Properties predicted by machine learning for possibly hypothetical materials (not simulated directly):

ML-DFT-r2SCAN run on tetragonal Cs2Au2Sn intermetallic (space group I-42d, #122) finished: sub-gap reflectivity R = 0.253
ML-r²SCAN+rVV10 with HSE06 band edges run on Ti2GaC (0001) (P63/mmc) on a PbSe (110) (Fm-3m) substrate (remark: this method failed a lab check) finished: p-type barrier height = 0.50 eV
ML-DFT-r2SCAN run on rhombohedral O2Zn2Mo3 (space group R-3m, #166) finished: colour parameter L* = 77.7
ML-DFT-HSE06 run on triclinic Sn5CdSr2Ba2O15 (space group P-1, #2) finished: refractive index (RI) = 1.98
ML-DFT-r2SCAN run on monoclinic YMg9Al3 intermetallic (space group C2/m, #12) finished: elastic modulus c11 = 97 GPa
ML-DFT-r2SCAN run on Li2GeO3 (space group C2/c) finished: B/G = 1.47
ML-r²SCAN+rVV10 run on monoclinic Ca2P2Se6 (space group P21/c, #14), evaluated at temperature T = 300 K finished: constant-volume heat capacity = 1.50 MJ/(m³ K)
ML-r²SCAN+rVV10 with HSE06 band edges run on TiSi2 (010) (Cmcm) on a CuAlSe2 (110) (I-42d) substrate (remark: this method failed a lab check) finished: p-type barrier height = 1.29 eV
ML-r²SCAN+rVV10 run on I41md TaAs(001) on Fm-3m Au(111), fit 3 finished: work function of TaAs minus that of Au = -0.85 eV
ML-r²SCAN+rVV10 run on Ba2Ra2SiGeSe4S4 (space group P1) finished: elastic modulus c13 = 25 GPa
ML-DFT-r2SCAN run on hexagonal BaCo2Zn9 intermetallic (space group P6/mmm, #191) finished: B/G = 1.98
ML-r²SCAN+rVV10 run on Rb2UCuBr8 (space group C2/c) finished: B/G = 2.34